Surrogate-model predictions

We ran ML-estimated r²SCAN on Li migration by the vacancy mechanism in SiC (space group P63mc) (4H, on C's site, paired with a vacancy of C, charge -1) and found that its migration barrier is 4.2 eV. We ran estimated HSE06 on an Al–Ni defect pair (Al_C–Ni_C) in C (space group Fd3̄m, no. 227) and found that its Eb (energy cost of separating the pair) for p-type limit, EF = Ev is 3.69 eV. When an O–O defect pair (O_N–Oᵢ) in AlN is calculated with surrogate HSE06, the Eb (energy cost of separating the pair) for neutral defects is 3.3 eV. We ran ML-estimated HSE06 on C on Si's site next to Se on O's site in HfSiO4 (space group I41/amd) (remark: shallow levels aren't counted) and found that its (0/2−) CTL above the VBM is 5.82 eV. When an Al–Na defect pair (Al_Hf–Naᵢ) in monoclinic HfO₂ (space group P2₁/c, no. 14) is calculated with ML-predicted HSE06, the Eb (energy cost of separating the pair) for neutral defects is 5.73 eV. We ran ML-estimated HSE06 on a Ca–P defect pair (Ca_Si–P_Si) in α-quartz O₂Si (space group P3₂21, no. 154) (remark: shallow levels aren't counted) and found that its (0/−) CTL above the VBM is 2.32 eV. We ran ML-estimated HSE06 on a C–O defect pair (C_O–Oᵢ) in monoclinic O₂Zr (space group P2₁/c, no. 14) and found that its Eb (energy cost of separating the pair) for EF = Ev + Eg/2 is 4.16 eV. When a Ti–Cr defect pair (Ti_Al–Crᵢ) in sapphire (Al₂O₃) is calculated with ML-predicted HSE06 (remark: shallow levels aren't counted), the (2+/+) CTL below the CBM is 4.76 eV. When a Ga–P defect pair (Ga_N–P_N) in h-BN (space group P6₃/mmc, no. 194) is calculated with ML-estimated HSE06 (remark: shallow levels aren't counted), the (2+/+) CTL above the VBM is 0.97 eV. When a Pd–Pt defect pair (Pd_Si–Pt_Si) in Si is calculated with estimated HSE06, the Eb (energy cost of separating the pair) for Pd_Si× + Pt_Si• → (Pd_Si–Pt_Si)• is 1.1 eV. We ran ML-HSE06 on a N–Y defect pair (N_O–Y_In) in cubic In₂O₃ and found that its Eb (energy cost of separating the pair) for N_O× + Y_In× → (N_O–Y_In)× is -0.2 eV. When a La–vacancy defect pair (La_Hf–V_Zr) in ordered Hf₀.₅Zr₀.₅O₂ (space group Pc, no. 7) (alloy with ordered site occupancy) is calculated with surrogate HSE06, the Eb (energy cost of separating the pair) for La_Hf′ + V_Zr′′′′ → (La_Hf–V_Zr)′′′′′ is -0.12 eV.